- Sn-doped Cu at 800 K: ML-r2SCAN segregation free energy at grain boundaries (ΔF_seg) -0.60 eV
- Cr-doped Ta at 450 K: ML-r2SCAN segregation free energy at grain boundaries (ΔF_seg) -0.63 eV
- Cl-doped Au at 750 K: ML-r2SCAN segregation free energy at grain boundaries (ΔF_seg) -0.51 eV
- Zn-doped W at 900 K: ML-r2SCAN segregation free energy at grain boundaries (ΔF_seg) -0.89 eV
- Nb in Al at 400 K: ML-r2SCAN segregation free energy at grain boundaries (ΔF_seg) -0.39 eV
- Sb-doped Au at 500 K: ML-r2SCAN segregation free energy at grain boundaries (ΔF_seg) -0.37 eV
- S-doped Cu at 750 K: ML-r2SCAN segregation free energy at grain boundaries (ΔF_seg) -0.95 eV
- F-doped Cu at 500 K: ML-r2SCAN segregation free energy at grain boundaries (ΔF_seg) -0.97 eV
- Cd-doped Pt at 600 K: ML-r2SCAN segregation free energy at grain boundaries (ΔF_seg) -0.20 eV
- I-doped Al at 700 K: ML-r2SCAN segregation free energy at grain boundaries (ΔF_seg) -1.77 eV
- O-doped Al at 650 K: ML-r2SCAN segregation free energy at grain boundaries (ΔF_seg) -0.31 eV
- Sb-doped Ni at 900 K: ML-r2SCAN segregation free energy at grain boundaries (ΔF_seg) -0.72 eV